Surrogate-model predictions

At the surrogate r2SCAN+rVV10 level, P6₃/mmc Ti₃Al (0001) on top of P-6m2 MoC (10-10) shows a work of separation of 5.56 J/m².
According to surrogate r2SCAN+rVV10, I4₁/amd Sn (110) on top of R-3m BaTiF₆ (11-20) (remark: this method failed a lab check: work of separation) has a work of separation of 0.26 J/m².
According to surrogate r2SCAN+rVV10, I4/m Nb₄N₅ (001) on top of Fm-3m ZrC (100) has a work of separation of 2.38 J/m².
According to surrogate r2SCAN+rVV10, Pm-3m TbZn (100) on top of P6₃/mmc BN (0001) (remark: this method failed a lab check: work of separation) has a work of separation of 0.9 J/m².
At the surrogate r2SCAN+rVV10 level, P6₃/mmc NbSe₂ (0001) on top of Pm-3m ScAl₃ (100) shows a work of separation of 1.74 J/m².
At the surrogate r2SCAN+rVV10 level, I41/a BaAu2O4(112) on Fm-3m LiBr(110) shows a work of separation of 1.14 J/m².
At the surrogate r2SCAN+rVV10 level, Fd-3m SrPd₂ (110) on top of Cmcm ZrGe₂ (010) shows a work of separation of 2.73 J/m².
According to surrogate r2SCAN+rVV10, Cmcm SnSe (010) on top of R-3c Ga₂O₃ (10-11) has a work of separation of 0.63 J/m².
At the surrogate r2SCAN+rVV10 level, R-3m Sb (0001) on top of P6₃/mmc Nb₂GaC (0001) shows a work of separation of 2.07 J/m².
At the surrogate r2SCAN+rVV10 level, P3121 IrGe4(10-11) on R-3m CuCrO2(11-20) (remark: this method failed a lab check: work of separation) shows a work of separation of 1.41 J/m².
At the surrogate r2SCAN+rVV10 level, Fd-3m YNi2(110) on Pm-3m Ni3Si(110) shows a work of separation of 5.01 J/m².
At the surrogate r2SCAN+rVV10 level, P6/mmm YCu₅ (0001) on top of Fd-3m YNi₂ (111) shows a work of separation of 3.52 J/m².